# ML estimates (not simulated directly)

C12H28Cl2CuN4O2 (space group P-1) by ML-r2SCAN+rVV10 shifted to the HSE06 gap => Abbe value 42
Mn2Zn (space group Fd-3m) by ML-r2SCAN meta-GGA => interband contribution to ε_2 at 2 eV 20